formula; theory; remark; work of separation [J/m²]
AgMg(110) on SrHfO3(001) (orthorhombic perovskite structure); ML-r²SCAN+rVV10; this method failed a lab check; 1.22
MoB(112)/Pd(001) interface; ML-r²SCAN+rVV10; this method failed a lab check; 4.28
corundum-type Ga₂O₃(112̄0)/V(110) interface; ML-r²SCAN+rVV10; this method failed a lab check; 3.76
Ni₂Si(100)/Cr(110) interface; ML-r²SCAN+rVV10; this method failed a lab check; 4.06
Bi(0001) on CeO2(110) (fluorite structure); ML-r²SCAN+rVV10; this method failed a lab check; 0.42
Au(001) on Ti-ended Ti2AlC(0001) (211 MAX structure); ML-r²SCAN+rVV10; this method failed a lab check; 4.57
YF₃(010)/Tl(0001) interface; ML-r²SCAN+rVV10; this method failed a lab check; 0.28
TiN(001) on B2O3(01−11) (trigonal boria structure); ML-r²SCAN+rVV10; this method failed a lab check; 0.40
Ti-terminated Ti₂GaC(0001)/V(110) interface; ML-r²SCAN+rVV10; this method failed a lab check; 4.76
C-terminated W₂C(110)/Pt₃Sn(111) interface; ML-r²SCAN+rVV10; this method failed a lab check; 2.92
brookite-type TiO₂(110)/Os(0001) interface; ML-r²SCAN+rVV10; this method failed a lab check; 1.27
InTaO₄(1̄11)/V(110) interface; ML-r²SCAN+rVV10; this method failed a lab check; 3.07
RuAl(110) on Sn-ended Ti2SnC(0001) (211 MAX structure); ML-r²SCAN+rVV10; this method failed a lab check; 3.11
Pb(001) on LiCl(001) (rock salt structure); ML-r²SCAN+rVV10; this method failed a lab check; 0.22
B-terminated NbB₂(0001)/Cu(111) interface; ML-r²SCAN+rVV10; this method failed a lab check; 3.47
TiAl-terminated Ti₃AlN(111)/Ni(111) interface; ML-r²SCAN+rVV10; this method failed a lab check; 5.24
HfSi₂(101)/Zn(0001) interface; ML-r²SCAN+rVV10; this method failed a lab check; 1.62
LiGaO₂(100)/Pt(001) interface; ML-r²SCAN+rVV10; this method failed a lab check; 2.01
MgTiO₃(101̄4)/Tl(0001) interface; ML-r²SCAN+rVV10; this method failed a lab check; 0.46
Ti-terminated Ti₂AlC(0001)/Cu₃Au(111) interface; ML-r²SCAN+rVV10; this method failed a lab check; 4.18
RuB₂(110)/W(110) interface; ML-r²SCAN+rVV10; this method failed a lab check; 5.14
Cu3Au(111) on Ti-ended Ti2AlN(0001) (211 MAX structure); ML-r²SCAN+rVV10; this method failed a lab check; 4.26
Ta₃N₅(110)/Sn(100) interface; ML-r²SCAN+rVV10; this method failed a lab check; 0.80
Sc₂O₃(110)/Ag(001) interface; ML-r²SCAN+rVV10; this method failed a lab check; 0.85